Task: estimate the ML model of a dielectric-dependent hybrid+SOC result for SrGeO3/AgTaO3 on KTaO3(001) (remark: this method failed a lab check).
Answer: valence band offset Ev(SrGeO₃) − Ev(AgTaO₃) -0.30 eV

Q: What does ML-r²SCAN+rVV10 give for NbO₂ (101) grown on Ca₃SiO (001) (remark: this method failed a lab check)?
A: The interfacial work of separation is 1.72 J/m².

Q: What does ML-hybrid DFT (HSE06) give for NaNiAlTeO₆ (No. 4)?
A: The predicted E_gap is 3.94 eV.

Q: What does ML-DFT (r2SCAN) give for crystalline PbC/HfO₂, interfacial oxygen 4.5 nm⁻² (remark: a learned potential made the glass; this method failed a lab check)?
A: The WF_eff is 4.50 eV.

Q: What does ML-HSE06+SOC give for the interface of Si₁₋ₓGeₓ (x = 0.53125) with Si₁₋ₓGeₓ (x = 0.21875), coherently strained to (110)-oriented GaAs (remark: this method failed a lab check)?
A: The valence band offset Ev(Si₀.₄₆₈₇₅Ge₀.₅₃₁₂₅) − Ev(Si₀.₇₈₁₂₅Ge₀.₂₁₈₇₅) is 0.18 eV.

Task: estimate the ML model of a dielectric-dependent hybrid+SOC result for the interface of KTaO₃ with SrZrₓHf₁₋ₓO₃ (x = 0.75), coherently strained to (001)-oriented BaSnO₃ (remark: this method failed a lab check).
Answer: conduction band offset Ec(SrZr₀.₇₅Hf₀.₂₅O₃) − Ec(KTaO₃) 2.01 eV

Q: What does ML-r²SCAN with HSE06 band edges give for N on O's site in AlTaO4 (I41md) (remark: further charges may be stable)?
A: The (1+/0) level relative to the valence band maximum is 0.59 eV.

Q: What does ML-DFT (r2SCAN) give for BaH2SiP4O14 (P-1)?
A: The electronic contribution to the dielectric constant is 2.58.

Q: What does an ML model of a dielectric-dependent hybrid+SOC give for the interface of KₓNa₁₋ₓSbO₃ (x = 0.5) with PbTiO₃, coherently strained to (001)-oriented Sr₀.₅Pb₀.₅TiO₃ (remark: this method failed a lab check)?
A: The valence band offset Ev(K₀.₅Na₀.₅SbO₃) − Ev(PbTiO₃) is -1.78 eV.

Task: estimate the ML-r²SCAN and r²SCAN+rVV10 result for Hg₂PF₂ (No. 12).
Answer: electronic contribution to the dielectric constant 6.38

Q: What does ML-DFT (r2SCAN) give for a-Fe₀.₇₅B₀.₁₆Si₀.₀₉ (remark: a learned potential made the glass; the modulus is about 15% above a fully relaxed glass's)?
A: The E is 171 GPa.

Task: estimate the ML-r²SCAN with HSE06 band edges result for Ta₅Si₃ on a ZnO (0001̄) substrate (remark: this method failed a lab check).
Answer: n-type barrier height 0.02 eV

Task: estimate the ML-DFT (r2SCAN) result for ordered MnTe₀.₅Se₁.₅ (No. 6).
Answer: ρ(300 K) 71 μΩ-cm

Q: What does ML-r²SCAN+rVV10 give for P63/mmc Ta2GaC(0001) on C2/c Lu2SiO5(20-1), fit 2 (remark: this method failed a lab check)?
A: The interfacial work of separation is 1.72 J/m².

Task: estimate the ML-r²SCAN+rVV10 result for Mg₂BSbN₄ (No. 82).
Answer: compression modulus 166 GPa

Q: What does ML-DFT (r2SCAN) give for K2Li2SiS4 (P2/c)?
A: The mh* is 1.79 m_e.